1. crystalline Lu on amorphous HfO2 with 4.5 O/nm² between them: ML-r2SCAN (remark: a learned potential made the glass) ideal work of separation with unrelaxed surfaces 4.67 J/m²
2. interface between TiN (001) and polar orthorhombic hafnia-structured HfO2 (100): ML-r2SCAN+rVV10 (remark: this method failed a lab check) W_sep 1.60 J/m²